Estimates from a network trained on simulations for possibly hypothetical materials

When Na2ReCl6 in Fm-3m (at 300 K) is calculated with ML-r²SCAN+rVV10, the monoisotopic lattice thermal conductivity is 0.68 W/m-K.

We ran ML-r²SCAN+rVV10 on amorphous C63H11N11Si15 (ρ = 2.438 g/cm³) (remark: a learned potential made the glass) and found that its E-modulus is 221 GPa.

When amorphous Si0.77Y0.23O0.94N0.63 is calculated with ML-r²SCAN (remark: a learned potential made the glass), the E_form is -2.30 eV atom⁻¹.

We ran ML-HSE06 + spin-orbit coupling on Zn0.5625Cd0.4375S0.125Se0.875/In0.6875Ga0.3125As0.4375Sb0.5625 on In0.5Al0.5As(110) (remark: this method failed a lab check) and found that its valence-band edge of Zn0.5625Cd0.4375S0.125Se0.875 above that of In0.6875Ga0.3125As0.4375Sb0.5625 is -1.69 eV.

When Ca2BiF in P-3m1 is calculated with ML-r²SCAN, the static k value is 19.2.

We ran an ML model of a learned potential on amorphous As47Te43Si5S5 and found that its density is 4.96 g cm⁻³.

When the junction between Hg0.625Cd0.375Se0.3125Te0.6875 and CdS1−xTex (x = 0.625), coherently strained to (110)-oriented CdS0.375Te0.625 is calculated with ML-HSE06 + spin-orbit coupling (remark: this method failed a lab check), the conduction-band edge of CdS0.375Te0.625 above that of Hg0.625Cd0.375Se0.3125Te0.6875 is 0.57 eV.

When the (10-12) surface of AgCrSe2 in P-3m1 is calculated with ML-r²SCAN+rVV10, the ionization potential (IP) is 5.23 eV.

When amorphous Zn71Co27Sn2 oxide is calculated with ML-r²SCAN+rVV10 (remark: a learned potential made the glass), the density is 5.58 g cm⁻³.

When TiTa2Ru in I4/mmm is calculated with ML-r²SCAN, the plasma frequency ω_p is 5.02 eV.

We ran ML-r²SCAN on Sr3Rh2O6 in R-3c (at T = 300 K) and found that its monoisotopic lattice thermal conductivity is 4.9 W/m-K.

We ran ML-r²SCAN with hybrid band edges on a-Ga2Zr2O7 on a 1L WSe2 substrate (remark: a learned potential made the glass; this method failed a lab check) and found that its conduction-band edge of Ga2Zr2O7 above that of WSe2 is 0.72 eV.

When a neutral v_O center in NdFeO3 (neodymium orthoferrite) in Pnma (O-rich chemical potentials) is calculated with ML-r²SCAN+U, the defect formation enthalpy ΔH_f is 4.96 eV.

When LaHoSb2 in P1 is calculated with ML-PBEsol + spin-orbit coupling, the intrinsic resistivity at 300 K is 39.4 μΩ-cm.

We ran ML-r²SCAN on the (0001) facet of HoLu3 in P6_3/mmc and found that its surface energy per unit area is 1.18 J/m2.

We ran ML-r²SCAN on LiRaLuO3 in Cmcm and found that its electron effective mass is 0.51 m₀.